Surrogate-model predictions

* F-43m GaN(110) on Fm-3m CaF2(111): estimated r2SCAN+rVV10 work of separation (WoS) 0.99 J m⁻²
* VP(10-10) on top of YPO4(110): estimated r2SCAN+rVV10 (remark: this method failed a lab check: work of separation) work of separation (WoS) 0.35 J m⁻²
* Pnma Ca2SiO4(010) on R-3c PrAlO3(01-12): estimated r2SCAN+rVV10 work of separation (WoS) 2.2 J m⁻²
* Fd-3m ZrW2(111) on P63/mmc Ti3AlC2(0001): estimated r2SCAN+rVV10 work of separation (WoS) 5.57 J m⁻²